Neural-network predictions for known or invented materials

We ran ML-r2SCAN and r2SCAN+rVV10 on Tl2HgGeSe4 (space group I-42m, no. 121) and found that its electronic permittivity is 9.3.
When Mg2WO5 (space group Cmcm, no. 63) is calculated with ML-r2SCAN meta-GGA, the electronic permittivity is 3.87.